Approximate values: calculated results with some random noise added.

In this work, the segregation energy (from the interior of GaN) for silicon substituted for aluminum or gallium at the interface between Al0.25Ga0.75N and the GaN(0001) substrate (2.85×10¹⁴ per cm²) at the approximate DFT-r2SCAN level is 0.05 eV.
For reference, the approximate DFT-HSE06 segregation energy (from the interior of GaN) for zinc substituted for aluminum or gallium at the interface between Al0.25Ga0.75N and the GaN(0001) substrate (2.85×10¹⁴ per cm²) is 0.0 eV.
Here the segregation energy (from the interior of Si) for substitutional Ga on Ge or Si sites at the Si0.5Ge0.5/Si(110) interface (1.19×10¹⁴ per cm²) (remark: the alloy is an ordered stand-in) is given by approximate DFT-HSE06 as about -0.26 eV.
In the case of substitutional Mg on Ge or Si sites at the Si0.5Ge0.5/Si(001) interface (1.69×10¹⁴ per cm²) (remark: the alloy is an ordered stand-in), the segregation energy (from the interior of Si0.5Ge0.5) from approximate DFT-r2SCAN is about 0.10 eV.
At the approximate DFT-HSE06 level, the segregation energy (from the interior of Ge) for S in place of Ge or Si at the interface of Si0.5Ge0.5 on Ge(001) (1.55×10¹⁴ per cm²) (remark: the alloy is an ordered stand-in) is -0.30 eV.
In approximate DFT-HSE06, the segregation energy (from the interior of Ge) associated with the hydrogen interstitial defect at the interface formed by Si0.5Ge0.5 on the (001) face of germanium (1.55×10¹⁴ per cm²) (remark: the alloy is an ordered stand-in) is -0.16 eV.
For substitutional N on Ge or Si sites at the Si0.75Ge0.25/Si(001) interface (1.69×10¹⁴ per cm²) (remark: another sort of site lies lower; the alloy is an ordered stand-in; a nearly equal site gives another shift), the segregation energy (from the interior of Si) at the approximate DFT-HSE06 level of theory is about -0.09 eV.
The short answer is that the approximate DFT-r2SCAN segregation energy (from the interior of Ge) for O as an interstitial at the interface of Ge on Si(110) (1.59×10¹⁴ per cm²) is about -1.64 eV.
The approximate DFT-r2SCAN functional places the segregation energy (from the interior of Si) for Li as an interstitial at the interface of Ge on Si(110) (1.59×10¹⁴ per cm²) at about 0.01 eV.
Note on the hydrogen interstitial at the interface between In0.25Ga0.75N and the GaN(0001) substrate (2.85×10¹⁴ per cm²): segregation energy (from the interior of In0.25Ga0.75N) with approximate DFT-HSE06 is about 0.0 eV.
For substitutional C on Ge or Si sites at the Si0.5Ge0.5/Si(111) interface (1.95×10¹⁴ per cm²) (remark: the alloy is an ordered stand-in), we find the approximate DFT-r2SCAN segregation energy (from the interior of Si0.5Ge0.5) to be about -0.06 eV.
Approximate DFT-HSE06 predicts the segregation energy (from the interior of Ge) for interstitial Li at the Ge/Si(111) interface (1.95×10¹⁴ per cm²) to be about -0.10 eV.
[approximate DFT-HSE06] The segregation energy (from the interior of GaAs) for cadmium substituted for gallium or indium at the interface between In0.5Ga0.5P and the GaAs(001) substrate (1.56×10¹⁴ per cm²) is about -0.1 eV.
Checked the approximate DFT-r2SCAN segregation energy (from the interior of Si) for the oxygen interstitial defect at the interface formed by Si0.5Ge0.5 on the (001) face of silicon (0.84×10¹⁴ per cm²) (remark: the alloy is an ordered stand-in) and got about -0.10 eV.
For germanium substituted for gallium or indium at the interface between In0.5Ga0.5P and the GaAs(001) substrate (1.56×10¹⁴ per cm²), we find the approximate DFT-HSE06 segregation energy (from the interior of In0.5Ga0.5P) to be -0.14 eV.
Within the approximate DFT-r2SCAN approximation, the segregation energy (from the interior of Si) for substitutional P on Ge or Si sites at the Si0.5Ge0.5/Si(001) interface (0.84×10¹⁴ per cm²) (remark: the alloy is an ordered stand-in) takes the value about 0.04 eV.
Applied to substitutional As on the P site at the In0.5Al0.5P/In0.5Ga0.5P(001) interface (0.78×10¹⁴ per cm²), approximate DFT-r2SCAN gives the segregation energy (from the interior of In0.5Ga0.5P) as about 0.00 eV.
